## ordered GeSe0.2S0.8 (R3m)
ML-r2SCANh results
magnetization M: 0.000 μ_B/atom